- amorphous Si73Ta27 oxynitride with 39% N: ML-r²SCAN (remark: a learned potential made the glass) low-frequency dielectric constant 8.8
- Y₂SiO₅ (20-1) (C2/c) on a MgPdF₆ (21-3-2) (R-3) substrate: ML-r2SCAN+rVV10 with HSE06 band edges band offset VBM(film) − VBM(substrate) 2.45 eV
- pyrochlore Sn₂Lu₂O₇, F incorporated on the O sublattice, optimal growth conditions for forming the defect: ML-r2SCAN with HSE06 band edges (remark: further charges may be stable) formation energy with the Fermi level at midgap -0.09 eV
- Li₈Sb₂Se [#71], T = 300 K: ML-r²SCAN isotope-pure lattice thermal conductivity (LTC) 1.90 W m-1 K-1
- HfGa₂O₅ [#15]: ML-r²SCAN isotopically pure average lattice thermal conductivity at 300 K (r2SCAN, BTE) 3.6 W m-1 K-1
- ThGe (100) (Fm-3m)/Li₃P (11-20) (P6/mmm) junction: ML-r2SCAN+rVV10 (remark: this method failed a lab check) work per unit area to separate the interface into two free surfaces 1.09 J/m²
- TbClF₂ (0001) surface [#166]: ML-r2SCAN+rVV10 (remark: 4f levels left out) ionisation energy 8.83 eV
- ZnCdSe₂ (11-20) surface [#160]: ML-r2SCAN+rVV10 surface energy 0.46 J/m²
- P6/mmm NbB2(10-11) on Fm-3m NdN(100): ML-r2SCAN+rVV10 with HSE06 band edges (remark: this method failed a lab check; 4f levels left out) electron injection barrier -0.40 eV
- crystalline CuZr–a-Al₂O₃ interface, interfacial oxygen 7 nm⁻²: ML-r²SCAN (remark: a learned potential made the glass) unrelaxed work of separation 3.09 J/m²
- SiO₂ [#136], interstitial O (Oᵢ) diffusion, path: the easiest: ML-r2SCAN on a learned potential's paths migration energy ΔE_m 0.41 eV
- SnZn₂SiN₄ [#31], Co in an interstitial position, optimal growth conditions for forming the defect: ML-r2SCAN with HSE06 band edges (remark: further charges may be stable) formation energy with the Fermi level at midgap 3.35 eV
- RuSe₂ (100) (Pa-3)/NbFeSb (100) (F-43m) junction: ML-r2SCAN+rVV10 (remark: this method failed a lab check) work per unit area to separate the interface into two free surfaces 2.45 J/m²
- ScAg₂ErO₄ [#164]: ML-r²SCAN ΔE_f -2.52 eV per atom
- RuAl (110) in contact with Sr₂TiO₄ (001) (K2NiF4 structure): ML-r2SCAN+rVV10 with HSE06 band edges electron injection barrier 0.45 eV
- CuK₄Si₂O₇ (111) surface [#1], from the bulk band edges: ML-r²SCAN ionisation energy 3.79 eV